Estimates, from a fitted model

# ML-estimated longitudinal sound velocity [km/sec]; ML-estimated total thermal conductivity [W/(m K)]
TiCaSb, 4.60 3.19
Sn₀.₉₅Si₀.₀₅S, 3.34 1.10
LiLaSe₂, 3.82 1.71
Ni₃Al₂Ge₃O₁₂, 7.7 5.3